Rough figures, taken from calculations and perturbed at random.

Our approximate r²SCAN+rVV10 estimate of the interfacial work of separation for RbLuO₂ (0001) with an InN (101̄0) overlayer is about 0.15 J m-2.
Approximate dielectric-dependent hybrid with spin–orbit coupling | the KNbO₃/KTaO₃ interface, coherently strained to (001)-oriented SrSnO₃ (remark: this method failed a lab check: barrier for electrons) | electron barrier from the first layer into the second layer | 0.54 eV
Question: For the vacancy-gallium pair (VAl–GaAl) in theta-Al₂O₃ (remark: v_Al(+2) can rearrange into a lower defect; the host may rearrange around v_Al(+2)), what is the E_bind (positive means attraction) for Fermi level at the valence band maximum in approximate DFT-HSE06? Answer: -0.7 eV.
Based on approximate DFT-HSE06, the E_bind (positive means attraction) for neutral defects for Si on B's site next to Si on B's site in cubic BAs (F-43m) is estimated at about 0.00 eV.
The approximate DFT-r2SCAN ΔE relative to the closest pair (lowest found, q = -3, d = 5.67 Å) for Li on Zn's site next to a vacancy of Zn in zinc-blende ZnSe (F-43m) (remark: Li_Zn–v_Zn can rearrange into a lower defect) is -0.28 eV.
Approximate DFT-HSE06 | Lu on Hf's site next to Nb on Hf's site in monoclinic HfO2 (P21/c) | (-/2-) thermodynamic transition level below the conduction band edge | 1.1 eV
Question: For P substituting for Si in atomic layer 1 (site 1, coordinated by 2 Ti, 1 Ge and 3 Si) in sample 4 of an amorphous Ti₀.₅₀(Si,Ge)0.50 contact on Si₀.₅Ge₀.₅, what is the impurity segregation energy from the bulk in approximate HSE06 with spin–orbit coupling? Answer: -1.27 eV.
The approximate r²SCAN+rVV10 with HSE06 band edges functional places the hole barrier from the bottom layer into the top layer for ZrSSe on GaTe (remark: this method failed a lab check: barrier for holes) at 0.73 eV.
Estimated ΔE_v (barrier for holes) for Mg₀.₆Al₀.₄O₁.₂ on a 3C-SiC substrate (remark: a learned potential made the glass; this method failed its lab check) (approximate r²SCAN with hybrid band edges): about 1.12 eV.
In the case of Auᵢ migration in bixbyite Y₂O₃ (q=+1), the ΔE_m for 3D migration from approximate DFT-HSE06 is about 0.62 eV.
With exchange and correlation described by approximate DFT-r2SCAN, the E(Ga site, bulk In₀.₅Ga₀.₅As) − E(main interface site) for Mn in place of Ga or In at the interface of In0.5Ga0.5As on InP(001) (1.43×10¹⁴ per cm²) is about 0.0 eV.
